Approximate values from a learned model for real and hypothetical materials

[ML-r²SCAN+rVV10] triclinic C13H11ClF3NO2 (P-1): effective mass of electrons = 7.7 m_0
[ML-r²SCAN+U] triclinic NaMg5Ni2O8 (P-1): effective mass of electrons = 3.5 m_0
[ML-r²SCAN+rVV10] monoclinic TlGe2PH4Cl6 (P2_1): effective mass of electrons = 0.83 m_0
[ML-r²SCAN+rVV10] RbTlBeBr4 (P21/m): effective mass of electrons = 0.81 m_0